According to ML-r2SCAN with HSE06's shift, amorphous ZrO$_2$-HfO$_2$-MgO (molar ratio 47:45:8) (remark: a learned potential made the glass; this method failed a lab check) has an estimated optical band gap (Tauc) of 5.23 eV.
At the ML-r2SCAN with HSE06's shift level, amorphous Si64Al36 oxynitride with 18% N (remark: a learned potential made the glass; this method failed a lab check) shows an estimated optical band gap (Tauc) of 5.84 eV.
According to ML-r2SCAN with HSE06's shift, amorphous La$_2$O$_3$-Al$_2$O$_3$ (molar ratio 94:6) (remark: a learned potential made the glass; this method failed a lab check) has an estimated optical band gap (Tauc) of 4.93 eV.
At the ML-r2SCAN with HSE06's shift level, amorphous Zr$_{0.47}$Hf$_{0.36}$Lu$_{0.17}$O$_{1.75}$N$_{0.11}$ (remark: a learned potential made the glass; this method failed a lab check) shows an estimated optical band gap (Tauc) of 4.34 eV.
According to ML-r2SCAN with HSE06's shift, amorphous Al69La25Ta6 oxide (remark: a learned potential made the glass; this method failed a lab check) has an estimated optical band gap (Tauc) of 5.74 eV.
At the ML-r2SCAN with HSE06's shift level, amorphous Te$_{78}$Si$_{16}$Se$_6$ (remark: a learned potential made the glass; this method failed a lab check) shows an estimated optical band gap (Tauc) of 0.75 eV.
At the ML-r2SCAN with HSE06's shift level, amorphous Ge40Te50S10 (remark: a learned potential made the glass; this method failed a lab check) shows an estimated optical band gap (Tauc) of 0.47 eV.
According to ML-r2SCAN with HSE06's shift, amorphous Se$_{48}$S$_{32}$Si$_{20}$ (remark: a learned potential made the glass; this method failed a lab check) has an estimated optical band gap (Tauc) of 1.99 eV.
At the ML-r2SCAN with HSE06's shift level, amorphous Sr89Ga11 oxynitride with 42% N (remark: a learned potential made the glass; this method failed a lab check) shows an estimated optical band gap (Tauc) of 2.34 eV.
According to ML-r2SCAN with HSE06's shift, amorphous TiO$_2$-Y$_2$O$_3$-MgO (molar ratio 75:13.6:11.4) (remark: a learned potential made the glass; this method failed a lab check) has an estimated optical band gap (Tauc) of 4.24 eV.
At the ML-r2SCAN with HSE06's shift level, amorphous Si$_{0.62}$Ca$_{0.38}$O$_{1.2}$N$_{0.28}$ (remark: a learned potential made the glass; this method failed a lab check) shows an estimated optical band gap (Tauc) of 5.60 eV.
According to ML-r2SCAN with HSE06's shift, amorphous Ge$_{38}$Sb$_{25}$Te$_{23}$Se$_{14}$ (remark: a learned potential made the glass; this method failed a lab check) has an estimated optical band gap (Tauc) of 0.38 eV.
According to ML-r2SCAN with HSE06's shift, amorphous Si$_{44}$S$_{21}$Te$_{21}$Se$_{14}$ (remark: a learned potential made the glass; this method failed a lab check) has an estimated optical band gap (Tauc) of 1.84 eV.
At the ML-r2SCAN with HSE06's shift level, amorphous S77La17Zr6 oxide (remark: a learned potential made the glass; this method failed a lab check) shows an estimated optical band gap (Tauc) of 5.91 eV.
According to ML-r2SCAN with HSE06's shift, amorphous Sb26As4Te41S29 (remark: a learned potential made the glass; this method failed a lab check) has an estimated optical band gap (Tauc) of 0.80 eV.
At the ML-r2SCAN with HSE06's shift level, amorphous B49Si45Nb6 oxide (remark: a learned potential made the glass; this method failed a lab check) shows an estimated optical band gap (Tauc) of 5.47 eV.
According to ML-r2SCAN with HSE06's shift, amorphous Si$_{0.87}$Al$_{0.13}$O$_{1.41}$N$_{0.35}$ (remark: a learned potential made the glass; this method failed a lab check) has an estimated optical band gap (Tauc) of 5.95 eV.
According to ML-r2SCAN with HSE06's shift, amorphous Si$_{0.97}$Zn$_{0.03}$O$_{0.34}$N$_{1.08}$ (remark: a learned potential made the glass; this method failed a lab check) has an estimated optical band gap (Tauc) of 4.68 eV.
At the ML-r2SCAN with HSE06's shift level, amorphous Fe73La27 oxynitride with 21% N (remark: a learned potential made the glass; this method failed a lab check) shows an estimated optical band gap (Tauc) of 3.41 eV.
At the ML-r2SCAN with HSE06's shift level, amorphous SiO$_2$-Al$_2$O$_3$-La$_2$O$_3$-CaO (molar ratio 67.5:13.3:7.2:12) (remark: a learned potential made the glass; this method failed a lab check) shows an estimated optical band gap (Tauc) of 6.65 eV.
At the ML-r2SCAN with HSE06's shift level, amorphous P55Co45 oxide (remark: a learned potential made the glass; this method failed a lab check) shows an estimated optical band gap (Tauc) of 4.23 eV.
At the ML-r2SCAN with HSE06's shift level, amorphous TeO$_2$-SiO$_2$ (molar ratio 87:13) (remark: a learned potential made the glass; this method failed a lab check) shows an estimated optical band gap (Tauc) of 3.61 eV.
According to ML-r2SCAN with HSE06's shift, amorphous Hf$_{0.67}$Al$_{0.26}$La$_{0.07}$O$_{1.04}$N$_{0.53}$ (remark: a learned potential made the glass; this method failed a lab check) has an estimated optical band gap (Tauc) of 3.74 eV.
According to ML-r2SCAN with HSE06's shift, amorphous As$_{47}$Te$_{43}$Ge$_{10}$ (remark: a learned potential made the glass; this method failed a lab check) has an estimated optical band gap (Tauc) of 0.71 eV.
At the ML-r2SCAN with HSE06's shift level, amorphous ZrO$_2$-Y$_2$O$_3$ (molar ratio 94.7:5.3) (remark: a learned potential made the glass; this method failed a lab check) shows an estimated optical band gap (Tauc) of 5.09 eV.
At the ML-r2SCAN with HSE06's shift level, amorphous Ta$_2$O$_5$-Al$_2$O$_3$-Nb$_2$O$_5$ (molar ratio 63:26:11) (remark: a learned potential made the glass; this method failed a lab check) shows an estimated optical band gap (Tauc) of 4.57 eV.
At the ML-r2SCAN with HSE06's shift level, amorphous Si$_{0.55}$Al$_{0.24}$B$_{0.21}$O$_{0.92}$N$_{0.57}$ (remark: a learned potential made the glass; this method failed a lab check) shows an estimated optical band gap (Tauc) of 5.38 eV.
According to ML-r2SCAN with HSE06's shift, amorphous MgO-Ta$_2$O$_5$ (molar ratio 71.8:28.2) (remark: a learned potential made the glass; this method failed a lab check) has an estimated optical band gap (Tauc) of 4.99 eV.
According to ML-r2SCAN with HSE06's shift, amorphous AlO$_{0.56}$N$_{0.63}$ (remark: a learned potential made the glass; this method failed a lab check) has an estimated optical band gap (Tauc) of 4.08 eV.
According to ML-r2SCAN with HSE06's shift, amorphous SiO$_2$-Nb$_2$O$_5$ (molar ratio 97.4:2.6) (remark: a learned potential made the glass; this method failed a lab check) has an estimated optical band gap (Tauc) of 5.61 eV.
At the ML-r2SCAN with HSE06's shift level, amorphous Y69Sb31 oxide (remark: a learned potential made the glass; this method failed a lab check) shows an estimated optical band gap (Tauc) of 4.22 eV.
According to ML-r2SCAN with HSE06's shift, amorphous TiO$_2$-ZrO$_2$-Nb$_2$O$_5$ (molar ratio 53.5:39.6:7) (remark: a learned potential made the glass; this method failed a lab check) has an estimated optical band gap (Tauc) of 4.16 eV.